# Estimates from a network trained on simulations for possibly hypothetical materials

Formula	Symmetry	System	Method	E_vac − E_F [eV]
orthorhombic CaSIn2	Cmcm	(112)-oriented surface	ML-r2SCAN	3.6
tetragonal NaIr9Si4	I4/mcm	(310)-oriented surface	ML-r2SCAN	4.7
tetragonal PdTe	P4/mmm	(110)-oriented surface	ML-r2SCAN	4.8
triclinic TiFe4Ga	P-1	(1-22)-oriented surface	ML-r2SCAN	4.4
rhombohedral Sc4AgZn3	R-3m	(11-23)-oriented surface	ML-r2SCAN	3.5
rhombohedral Ti5Ta7C8	R3m	(0001)-oriented surface	ML-r2SCAN	4.8
ScPd5	Cmmm	(010) surface	ML-r2SCAN	4.8
trigonal Ti2HgO	P-3m1	(10-16)-oriented surface	ML-r2SCAN	3.8
AgTi4Te8	F-43m	(111) surface	ML-r2SCAN	4.6
LiIr2Si	C2/m	(010) surface	ML-r2SCAN	4.3
tetragonal Y2CoAuC	P4/mmm	(001)-oriented surface	ML-r2SCAN	4.1
YNi5Si3	Pnma	(141) surface	ML-r2SCAN	4.3
orthorhombic Ti7Mn5	Cmmm	(201)-oriented surface	ML-r2SCAN	4.0
Ho2PtSi	P21/m	(20-1) surface	ML-PBEsol	3.4
ScAg2Zn	Fm-3m	(100) surface	ML-r2SCAN	4.1
CoGe2	Cmce	(201) surface	ML-r2SCAN	4.7